{"compound": "FeRh5Pt4", "space_group": "P4/mmm", "method": "ML-r²SCAN", "product of resistivity and electron mean free path along the most favourable axis [×10⁻¹⁶ Ω m²]": 5.25}
{"compound": "AlHfMg", "space_group": "No. 107", "method": "ML-r²SCAN", "product of resistivity and electron mean free path along the most favourable axis [×10⁻¹⁶ Ω m²]": 13.0}
{"compound": "WBi7Cu3N12", "space_group": "No. 12", "method": "ML-r²SCAN", "product of resistivity and electron mean free path along the most favourable axis [×10⁻¹⁶ Ω m²]": 38.1}
{"compound": "Sc3Co2B2N3", "space_group": "No. 139", "method": "ML-r²SCAN", "product of resistivity and electron mean free path along the most favourable axis [×10⁻¹⁶ Ω m²]": 19.6}
{"compound": "Re3Ti4Ta", "space_group": "No. 187", "method": "ML-r²SCAN", "product of resistivity and electron mean free path along the most favourable axis [×10⁻¹⁶ Ω m²]": 8.3}
{"compound": "Pt4Mg7La3", "space_group": "No. 12", "method": "ML-r²SCAN", "product of resistivity and electron mean free path along the most favourable axis [×10⁻¹⁶ Ω m²]": 14.4}
{"compound": "Al7Zn12Ca2", "space_group": "No. 174", "method": "ML-r²SCAN", "product of resistivity and electron mean free path along the most favourable axis [×10⁻¹⁶ Ω m²]": 12.2}
{"compound": "CoCrTi2", "space_group": "No. 123", "method": "ML-r²SCAN", "product of resistivity and electron mean free path along the most favourable axis [×10⁻¹⁶ Ω m²]": 8.4}
{"compound": "NiCoAs", "space_group": "No. 129", "method": "ML-r²SCAN", "product of resistivity and electron mean free path along the most favourable axis [×10⁻¹⁶ Ω m²]": 25.0}
{"compound": "Ag2AsGeS4", "space_group": "Pmn21", "method": "ML-r2SCAN+rVV10", "product of resistivity and electron mean free path along the most favourable axis [×10⁻¹⁶ Ω m²]": 19.9}
{"compound": "SNiAlN", "space_group": "No. 129", "method": "ML-r²SCAN", "product of resistivity and electron mean free path along the most favourable axis [×10⁻¹⁶ Ω m²]": 33.6}
{"compound": "AuRh2Ba", "space_group": "No. 63", "method": "ML-r²SCAN", "product of resistivity and electron mean free path along the most favourable axis [×10⁻¹⁶ Ω m²]": 14.0}
{"compound": "TaMgLa3", "space_group": "No. 12", "method": "ML-r²SCAN", "product of resistivity and electron mean free path along the most favourable axis [×10⁻¹⁶ Ω m²]": 18.8}
{"compound": "Tc2Pd8Zr", "space_group": "No. 12", "method": "ML-r²SCAN", "product of resistivity and electron mean free path along the most favourable axis [×10⁻¹⁶ Ω m²]": 14.4}
{"compound": "Zn3CuPt2Al3", "space_group": "No. 174", "method": "ML-r²SCAN", "product of resistivity and electron mean free path along the most favourable axis [×10⁻¹⁶ Ω m²]": 10.8}
{"compound": "TiZn9Ge15Pt", "space_group": "No. 38", "method": "ML-r²SCAN", "product of resistivity and electron mean free path along the most favourable axis [×10⁻¹⁶ Ω m²]": 27.3}
{"compound": "Sr2Fe2Pd4Pb6Au3", "space_group": "R-3m", "method": "ML-r²SCAN", "product of resistivity and electron mean free path along the most favourable axis [×10⁻¹⁶ Ω m²]": 20.1}
{"compound": "FeTa5Yb6", "space_group": "No. 71", "method": "ML-r²SCAN", "product of resistivity and electron mean free path along the most favourable axis [×10⁻¹⁶ Ω m²]": 16.1}
{"compound": "Nb2TmS6", "space_group": "C2/m", "method": "ML-r2SCAN+rVV10", "product of resistivity and electron mean free path along the most favourable axis [×10⁻¹⁶ Ω m²]": 17.6}
{"compound": "CrTi8TeSe6", "space_group": "No. 156", "method": "ML-r²SCAN", "product of resistivity and electron mean free path along the most favourable axis [×10⁻¹⁶ Ω m²]": 27.4}
{"compound": "Ru3Sr2Ge", "space_group": "No. 44", "method": "ML-r²SCAN", "product of resistivity and electron mean free path along the most favourable axis [×10⁻¹⁶ Ω m²]": 10.3}
{"compound": "Hf2Zr8C3N3", "space_group": "No. 164", "method": "ML-r²SCAN", "product of resistivity and electron mean free path along the most favourable axis [×10⁻¹⁶ Ω m²]": 19.0}
{"compound": "AgIn2GaMg", "space_group": "P4/nmm", "method": "ML-r²SCAN", "product of resistivity and electron mean free path along the most favourable axis [×10⁻¹⁶ Ω m²]": 9.5}
{"compound": "Ni5Rh4Fe", "space_group": "No. 47", "method": "ML-r²SCAN", "product of resistivity and electron mean free path along the most favourable axis [×10⁻¹⁶ Ω m²]": 6.33}